Surrogate-model predictions

Mo-terminated Mo3Si(110) (A15 type)/Co(0001) interface by estimated r2SCAN+rVV10 (remark: this method has passed no lab check, and failed one on pairs that react) → work of separation W_sep 4.44 J m⁻²
TiB2(0001) on AlSb(100) by estimated r2SCAN+rVV10 (remark: this method failed a lab check: work of separation) → work of separation W_sep 3.16 J m⁻²
P63/mmc PtSn(10-10) on I-42d CuGaSe2(101) by estimated r2SCAN+rVV10 (remark: this method failed a lab check: work of separation) → work of separation W_sep 0.87 J m⁻²
Cu3Sn(100) on Rh(100) by estimated r2SCAN+rVV10 → work of separation W_sep 3.85 J m⁻²